# Properties predicted by machine learning (not first-principles results)

ML-r²SCAN run on Y4MgMn10Al4Zn (P21/m), (011) surface finished: surface formation energy = 1.45 J m-2
ML-r²SCAN run on Hf2Ti3Mg4 (P21/c), (100) surface finished: surface formation energy = 1.05 J m-2